Predictions of a model fitted to DFT for materials that may not exist (not calculations):

When La7Cu7Ni3O24 in I4/mmm is calculated with ML-DFT (r2SCAN), the largest spin moment within a sphere is 1.3 μB.
We ran ML-r2SCAN+U on Cu3CdTi4O12 in Im-3 and found that its largest spin moment within a sphere is 0.7 μB.
We ran ML-DFT (r2SCAN) on NbMo4Cr5 in P4/mmm and found that its largest spin moment within a sphere is 1.3 μB.
When Co3Mn4O14 in Cc is calculated with ML-r2SCAN+U, the largest spin moment within a sphere is 2.7 μB.
When cadmium chromate (CdCrO4) in Cmcm is calculated with ML-r2SCAN+U, the largest spin moment within a sphere is 1.1 μB.
We ran ML-DFT (r2SCAN) on Ti8In7Fe4Sn4SbIr8 in C2 and found that its largest spin moment within a sphere is 2.5 μB.
We ran ML-r2SCAN+U on Ca2MgVO6 in P2_1/c and found that its largest spin moment within a sphere is 0.5 μB.
We ran ML-r2SCAN+U on Fe3Al7O13Br in R3c and found that its largest spin moment within a sphere is 3.4 μB.
We ran ML-DFT (r2SCAN) on Sr6Ir3Pt2Rh14 in I4/mmm and found that its largest spin moment within a sphere is 0.5 μB.
We ran ML-DFT (r2SCAN) on Mn3In2Ge3 in P-1 and found that its largest spin moment within a sphere is 3.5 μB.
When RaSc3Fe4O12 in Pm is calculated with ML-r2SCAN+U, the largest spin moment within a sphere is 3.9 μB.
When Gd3CuO in Pm-3m is calculated with ML-DFT (r2SCAN), the largest spin moment within a sphere is 7.1 μB.